Estimates for ideal, clean interfaces

## hafnium diboride (11-20) on platinum(II) sulfide (101)
estimated r2SCAN+rVV10 results
remark: this method failed a lab check: work of separation
separation work: 2.7 J/m²

## V3S (100) on Nb2B3 (010)
estimated r2SCAN+rVV10 results
separation work: 4.58 J/m²